# Estimates from a network trained on simulations for materials that may not exist

Sm$_2$RhGe$_3$(30$\bar{3}$1) (P6/mmm) by ML-RPBE → adsorption energy of atomic oxygen at the GGA-RPBE level -1.22 eV
HfFe (Cm), (001) surface by an ML model of the study of adsorption in HSE06 (starting from r2SCAN's structures) → adsorption energy E$_{ads}$ of CO calculated with the HSE06 hybrid functional -2.50 eV
Ba$_2$Sr$_2$Ca$_3$PtO$_9$(100) (Pbca) by ML-DFT (r2SCAN) → S adsorption energy (r2SCAN) -0.79 eV
HgIn$_2$SiP$_4$(001) (I$\bar{4}$2m) by an ML model of the study of adsorption in HSE06+D4 (starting from r2SCAN's structures) → ΔE$_{ads}$ of O (HSE06-D4) 0.55 eV
CdZn4Se4Te (Imm2), (100) surface by ML-RPBE → adsorption energy of atomic carbon at the GGA-RPBE level 4.80 eV
NaAlGe(102) (P4/nmm) by an ML model of the study of adsorption in HSE06 (starting from r2SCAN's structures) → adsorption energy E$_{ads}$ of CO calculated with the HSE06 hybrid functional -0.34 eV
SrP$_8$(100) (P$\bar{1}$) by an ML model of the study of adsorption in HSE06+D4 (starting from r2SCAN+rVV10's structures) → E$_{ads}$ of CO (HSE06+D4) -0.48 eV
CaRh$_2$Mg$_2$(100) (P4/nmm) by ML-DFT (r2SCAN) → H adsorption energy (r2SCAN) -0.83 eV
La$_4$CoSn$_2$(10$\bar{2}$) (P2$_1$/m) by ML-RPBE → adsorption energy of atomic sulfur at the GGA-RPBE level -3.01 eV
RuCo$_6$Sc(0001) (P$\bar{6}$m2) by ML-RPBE → adsorption energy of atomic hydrogen at the GGA-RPBE level -0.63 eV
Ca$_5$Ag$_3$(001) (I4/mcm) by an ML model of the study of adsorption in HSE06+D4 (starting from r2SCAN's structures) → E$_{ads}$ of CO (HSE06+D4) -1.36 eV
MoY12CuZn2 (P4/mmm), (114) surface by ML-DFT (r2SCAN) → H adsorption energy (r2SCAN) -1.18 eV
La$_6$Y$_6$Al$_{15}$ZnCo$_4$(001) (Ima2) by an ML model of the study of adsorption in HSE06+D4 (starting from r2SCAN's structures) → ΔE$_{ads}$ of H (HSE06-D4) -0.87 eV
Cd$_2$Ag(AsO$_4$)$_2$(10$\bar{1}$) (C2/m) by an ML model of the study of adsorption in HSE06+D4 (starting from r2SCAN's structures) → E$_{ads}$ of CO (HSE06+D4) -0.54 eV
YLa$_3$(130) (Cmcm) by an ML model of the study of adsorption in HSE06+D4 (starting from r2SCAN's structures) → ΔE$_{ads}$ of O (HSE06-D4) -3.62 eV
MoZr$_4$N$_6$(110) (Cmcm) by ML-DFT (r2SCAN) → F adsorption energy (r2SCAN) -2.67 eV
UCoNi$_5$(001) (P4/mmm) by ML-RPBE → adsorption energy of atomic hydrogen at the GGA-RPBE level -0.42 eV
ZrTi$_2$Ta(111) (P4/mmm) by ML-RPBE → adsorption energy of atomic oxygen at the GGA-RPBE level -3.01 eV
PuGa$_5$O$_8$(111) (F$\bar{4}$3m) by ML-DFT (r2SCAN) → O adsorption energy (r2SCAN) 0.23 eV
ZrHf6N8 (Fm-3m), (100) surface by ML-BEEF-vdW, on RPBE's structures → E$_{ads}$(O) from BEEF-vdW -0.93 eV
Y$_6$AsS$_5$(001) (C2/m) by ML-RPBE → adsorption energy of atomic oxygen at the GGA-RPBE level -1.79 eV
Ta$_3$AgSi(102) (C2) by an ML model of the study of adsorption in HSE06+D4 (starting from r2SCAN's structures) → ΔE$_{ads}$ of H (HSE06-D4) -1.30 eV
Sc15Sb4 (I-43d), (110) surface by ML-RPBE → adsorption energy of atomic hydrogen at the GGA-RPBE level -1.11 eV
La7YCr16 (Fd-3m), (311) surface by ML-RPBE → adsorption energy of atomic hydrogen at the GGA-RPBE level -0.74 eV